Estimates from a network trained on simulations

We ran ML-r2SCAN+U+rVV10 on Th$_3$H$_3$BaNaO$_6$ in P2$_1$3, #198 and found that its average sound velocity is 2.85 km s⁻¹.